Learned estimates of DFT results for possibly hypothetical materials:

When MnFeIn₂O₆ [No. 157] is calculated with ML-r2SCAN+U and HSE06, the ε_inf is 4.90. When FrY(SeO4)2 [P-3] is calculated with ML-HSE, the ε_inf is 2.48. We ran ML-HSE on SrYO(BO₃) [No. 62] and found that its ε_inf is 3.04. We ran ML-HSE on Zr₂Pd₂AlBi [No. 122] and found that its ε_inf is 19.2. When CdRh₂Se₄ [No. 227] is calculated with ML-HSE, the ε_inf is 11.7. We ran ML-r²SCAN on Na₃CuTe₂ [No. 33] and found that its r2SCAN high-frequency relative permittivity is 5.41. We ran ML-HSE on BaSrMn₆O₁₄ [No. 148] and found that its ε_inf is 5.01. When Ca₅Y₄O₁₁ [No. 223] is calculated with ML-r²SCAN, the r2SCAN high-frequency relative permittivity is 3.53. When Cu(BF₄)₂ [No. 12] is calculated with ML-HSE, the ε_inf is 1.97. When GeS₂ [No. 166] is calculated with ML-r2SCAN and r2SCAN+rVV10, the ε_inf is 7.41. When CoSiO₃ [No. 148] is calculated with ML-HSE, the ε_inf is 3.65. When Tl2NiNp3O12 [C2/m] is calculated with ML-r²SCAN, the ε_inf is 5.18. When Rb₃KHf₂O₆ [No. 6] is calculated with ML-r²SCAN, the r2SCAN high-frequency relative permittivity is 3.15. We ran ML-r²SCAN on UOF4 [R3m] and found that its ε_inf is 2.56. We ran ML-r²SCAN on InAlTe₂ [No. 156] and found that its ε_inf is 8.2. We ran ML-r²SCAN on zircon-type YVO₄ and found that its ε_inf is 3.97. We ran ML-HSE on La₂ZnNiS₆ [No. 14] and found that its ε_inf is 10.5. We ran ML-r2SCANh on Mg₅Mo₂W₃O₂₀ [No. 14] and found that its ε_inf is 3.32. When La₆CrGe₂S₁₄ [No. 1] is calculated with ML-r2SCANh, the ε_inf is 6.20. When Ba₅Al₆AtH₂₇ [No. 164] is calculated with ML-r²SCAN, the r2SCAN high-frequency relative permittivity is 3.61. We ran ML-r²SCAN on KIn(CN)₄ [No. 88] and found that its ε_inf is 2.20. We ran ML-HSE on MgVO₃ [No. 115] and found that its ε_inf is 3.59. We ran ML-r²SCAN on CaGeI₄ [No. 12] and found that its ε_inf is 5.12. We ran ML-HSE on Pb₃GeO₈ [No. 21] and found that its ε_inf is 5.03.